Calculated results with some random noise added

At the approximate HSE06 level, Lu on Hf's site next to Lu on Hf's site in monoclinic HfO2 (remark: the host may rearrange around Lu_Hf–Lu_Hf(0)) shows a 0/-2 thermodynamic level (from VBM) of 0.99 eV. According to approximate HSE06, substitutional C on the O site as a nearest neighbour of Zr substituting for Si in α-quartz SiO2 (remark: the host may rearrange around C_O–Zr_Si(+1)) has a complex binding energy, C_O(+1) + Zr_Si(0) → C_O–Zr_Si(+1) of 1.4 eV. According to approximate HSE06, the Mg_Al-V_Al complex in θ-Al2O3 (remark: the host may rearrange around Mg_Al–v_Al(+1); Mg_Al–v_Al can rearrange into a lower defect) has a ε(+1/-1) above the valence band maximum of 0.54 eV.